Machine-learning estimates for known or invented materials (not first-principles results).

At the ML-r2SCAN+rVV10 level, Cs4K2BiAs [P-6m2] shows an electron effective mass m_n* (density of states) of 0.17 m_0. According to ML-r2SCAN+rVV10, Bi2H24C22S3O4 [P-1] has an electron effective mass m_n* (density of states) of 5 m_0. At the ML-r2SCAN+rVV10 level, Rb2LiCd2Cu2Br9 [R3c] shows an electron effective mass m_n* (density of states) of 0.3 m_0. At the ML-r2SCAN+rVV10 level, Mg2CdZn2S5 [I-4m2] shows an electron effective mass m_n* (density of states) of 0.24 m_0. At the ML-r²SCAN level, C18H11N3O2 [P1] shows an electron effective mass m_n* (density of states) of 7 m_0. At the ML-r2SCAN+U level, NaCuCrF6 [C2] shows an electron effective mass m_n* (density of states) of 18 m_0. At the ML-r²SCAN level, Na2BaCeF8 [I-4m2] shows an electron effective mass m_n* (density of states) of 45 m_0. At the ML-r2SCAN+rVV10 level, K2Se3 (potassium triselenide) [Cmc21] shows an electron effective mass m_n* (density of states) of 0.8 m_0. According to ML-r²SCAN, K2SrTeO6 [P-1] has an electron effective mass m_n* (density of states) of 0.7 m_0. According to ML-r2SCAN+rVV10, ScCsGeBr6 [P312] has an electron effective mass m_n* (density of states) of 22 m_0. At the ML-r²SCAN level, Mg3In2S6 [R3] shows an electron effective mass m_n* (density of states) of 0.3 m_0. At the ML-r²SCAN level, Cs2Sr2(CO3)3 [I213] shows an electron effective mass m_n* (density of states) of 1.7 m_0. According to ML-r2SCAN+rVV10, C10H6Br2O2Se3 [P-1] has an electron effective mass m_n* (density of states) of 5 m_0. At the ML-r2SCAN+U level, Ba2LaCo3Pd3O12 [P3m1] shows an electron effective mass m_n* (density of states) of 5 m_0. At the ML-r2SCAN+rVV10 level, C22H36SnN6O12 [P-1] shows an electron effective mass m_n* (density of states) of 10 m_0. According to ML-r²SCAN, CsTb2CuSe4 [Cmcm] has an electron effective mass m_n* (density of states) of 0.8 m_0. According to ML-r2SCAN+U, Fr2TlVF6 [R-3m] has an electron effective mass m_n* (density of states) of 17 m_0. At the ML-r2SCAN+U level, Pb3Ni4O3F19 [Cc] shows an electron effective mass m_n* (density of states) of 8 m_0. At the ML-r2SCAN+U level, Ca2YSn2FeO7 [Ima2] shows an electron effective mass m_n* (density of states) of 2.5 m_0. At the ML-r2SCAN+U level, ZnMnV(PO4)2F2 [P1] shows an electron effective mass m_n* (density of states) of 6 m_0. According to ML-r2SCAN+rVV10, C12H16MoSe7Si [C2] has an electron effective mass m_n* (density of states) of 6 m_0. According to ML-r2SCAN+U+rVV10, FrNaFe2I8 [P-3] has an electron effective mass m_n* (density of states) of 14 m_0. At the ML-r²SCAN level, Li4Al3Ge3O12I [P-1] shows an electron effective mass m_n* (density of states) of 0.5 m_0. According to ML-r2SCAN+rVV10, Cs3Rb2AgAs2 [P2] has an electron effective mass m_n* (density of states) of 0.25 m_0. At the ML-r2SCAN+rVV10 level, P14H8Br2O2 [P21212] shows an electron effective mass m_n* (density of states) of 2.4 m_0. At the ML-r2SCAN+rVV10 level, Ag2BaGeS4 [I-42m] shows an electron effective mass m_n* (density of states) of 0.27 m_0. According to ML-r2SCAN+U, Ta2Nb4Ni3Se18 [Pbcn] has an electron effective mass m_n* (density of states) of 1.7 m_0. At the ML-r²SCAN level, Cs4RbPu3O12 [Im-3m] shows an electron effective mass m_n* (density of states) of 4 m_0. According to ML-r²SCAN, Ca7ZnGe16O40 [Cm] has an electron effective mass m_n* (density of states) of 0.4 m_0. According to ML-r2SCAN+rVV10, Cs8K4Sm4Br3Cl21 [P2] has an electron effective mass m_n* (density of states) of 3 m_0. At the ML-r²SCAN level, BaMg3GeN4 [Cm] shows an electron effective mass m_n* (density of states) of 0.3 m_0. At the ML-r2SCAN+rVV10 level, Cs2OTeCl4 [P1] shows an electron effective mass m_n* (density of states) of 5 m_0.